A fitted model's guesses for real and hypothetical materials (not first-principles results)

YAlTiO5 (space group #15), (011) surface plane | ML-DFT (r2SCAN) | valence band maximum below the vacuum level: 6.62 eV
F-43m BeSe(110) on F-43m TiCoSb(100) | ML-r2SCAN+rVV10 with HSE06 band edges | valence band offset Ev(BeSe) − Ev(TiCoSb): -1.21 eV